Estimated by a model fitted to DFT

β-Si3N4, Ca_Si-P_Si complex by ML-estimated HSE06 → defect-pair binding energy for Ca_Si(-2) + P_Si(-1) → Ca_Si–P_Si(-3) -0.19 eV
AlN (P63mc), selenium migration by the interstitial mechanism, wurtzite, charge +2 by ML-estimated r2SCAN → migration barrier 1.6 eV
bixbyite In2O3, copper in place of one indium atom next to lutetium at an indium site by estimated HSE06 → binding energy (positive if they attract) (Cu_In(0) + Lu_In(0) → Cu_In–Lu_In(0)) 0.13 eV
zinc-blende ZnSe, As_Se-N_i complex by ML-HSE06 → neutral-state association energy 1.18 eV
alpha-Al2O3 (R-3c), Cl-on-O substitution adjacent to Sn substituting for Al by estimated HSE06 → binding energy (positive if they attract) (Cl_O(+1) + Sn_Al(-1) → Cl_O–Sn_Al(0)) 0.99 eV
cubic Y2O3 (Ia-3), interstitial Cl next to interstitial O by ML-predicted HSE06 → binding energy in the neutral charge state 0.78 eV
monoclinic ZrO2, In substituting for Zr next to an extra H atom between lattice sites by ML-predicted HSE06 → fixed-charge binding energy (q = +1) 0.25 eV
α-quartz SiO2, complex of C in place of one O atom and an O_i interstitial by estimated HSE06 (remark: shallow levels aren't counted) → 0/-1 thermodynamic level (from VBM) 5.16 eV
Au (Fm-3m), F migration by the vacancy mechanism, fcc, on Au's site, paired with a vacancy of Au by surrogate r2SCAN → migration barrier 0.42 eV
rhombohedral LaAlO3, one Mg atom in place of a host La atom immediately neighbouring a single As atom replacing La by ML-estimated HSE06 → binding energy (positive if they attract) (Fermi level at the conduction band's bottom) -0.14 eV
zinc-blende GaP, Be on Ga's site next to Fe on Ga's site by ML-estimated HSE06 → defect-pair binding energy for Be_Ga(-1) + Fe_Ga(-1) → Be_Ga–Fe_Ga(-2) -0.34 eV
ferroelectric orthorhombic HfO2, V_O vacancy beside Sn replacing a Hf atom by estimated HSE06 → binding energy (positive if they attract) (Sn_Hf(-1) + v_O(0) → Sn_Hf–v_O(-1)) 1.68 eV
Si2N2O (Cmc21), Te migration by the interstitial mechanism, orthorhombic, charge +2 by ML-predicted r2SCAN → kinetic barrier to long-range diffusion 0.98 eV
α-quartz GeO2 (P3121), complex of F at an interstitial site and an extra N atom between lattice sites at nearest-neighbour separation by estimated HSE06 (remark: shallow levels aren't counted) → charge transition level (-1/-2) below the conduction band minimum 1.14 eV
anatase TiO2, complex of a B atom occupying a Ti site and interstitial Cu by surrogate HSE06 (remark: shallow levels aren't counted) → +1/0 level, VBM-referenced 2.41 eV
3C-SiC, K_C–V_C complex in charge state +1 by surrogate r2SCAN → migration barrier 5.06 eV
wurtzite ZnO, single Ni interstitial immediately neighbouring Sc on the Zn sublattice by ML-estimated HSE06 (remark: shallow levels aren't counted) → ε(+3/+2) above the valence band maximum 0.34 eV
wurtzite GaN (P63mc), Y on the Ga sublattice paired with Ti occupying one Ga site at nearest-neighbour distance by ML-estimated HSE06 → binding energy of the +1 complex 0.17 eV
diamond cubic Si (Fd-3m), Ga_Si-Se_Si complex by ML-estimated HSE06 → stabilization energy of the pair in Ga_Si(-1) + Se_Si(+2) → Ga_Si–Se_Si(+1) 1.41 eV
zinc-blende InP (F-43m), nearest-neighbor pair of a Ti atom occupying an In site and substitutional O on the P sublattice by estimated HSE06 (remark: shallow levels aren't counted) → thermodynamic charge transition level (+2/+1) from the valence band 0.56 eV
cubic BN, Sr on B's site next to interstitial H by estimated HSE06 (remark: shallow levels aren't counted) → energy of the +2/+1 transition below the conduction band bottom 5.65 eV
Hf0.5Zr0.5O2 in hafnia's polar orthorhombic form, with Hf and Zr in alternate (001) planes, aluminum atom occupying a hafnium site paired with a sodium interstitial by ML-HSE06 (remark: shallow levels aren't counted) → charge transition level (0/-1) below the conduction band minimum 0.04 eV
Rh (Fm-3m), As substituting Rh and migrating via a Rh vacancy, fcc by ML-estimated r2SCAN → energy barrier for diffusion (excluding formation) 1.43 eV
zinc-blende ZnS (F-43m), Co at an interstitial site immediately neighbouring Na at an interstitial site by ML-HSE06 → association energy for Co_i(+1) + Na_i(+1) → Co_i–Na_i(+2) -0.29 eV
2H-MoS2 (P63/mmc), interstitial C next to interstitial Ni by ML-estimated HSE06 → binding energy (positive if they attract) (C_i(+1) + Ni_i(0) → C_i–Ni_i(+1)) 0.56 eV
cuprite Cu2O, Mg substituting for Cu beside substitutional F on the O sublattice by surrogate HSE06 → binding energy (positive if they attract) (F_O(-1) + Mg_Cu(+1) → F_O–Mg_Cu(0)) 1.2 eV
zinc-blende AlAs, Ta interstitial [0] by ML-estimated r2SCAN → migration barrier 1.88 eV
CaF2 (Fm-3m), In on Ca's site next to Si on F's site by surrogate HSE06 → pair binding energy at total charge +4 -0.15 eV
ceria (CeO2) (Fm-3m), F at an interstitial site with Cl substituting for O as its nearest neighbour by ML-estimated HSE06 (remark: shallow levels aren't counted) → ε(+2/0) measured down from the conduction band edge 2.51 eV
W (Im-3m), W-site Na with an adjacent W vacancy, bcc by ML-estimated r2SCAN → long-range migration barrier 2.01 eV
InGaZnO4 (P2/m), Mg on Zn's site next to interstitial vanadium (V, which isn't a vacancy), an ordered alloy by ML-estimated HSE06 (remark: shallow levels aren't counted) → (3+/2+) triple donor level below the conduction band 1.25 eV
ZrSiO4, S substituting O and migrating via a O vacancy in charge state -2, zircon-type by ML-estimated HSE06 → migration enthalpy 4.35 eV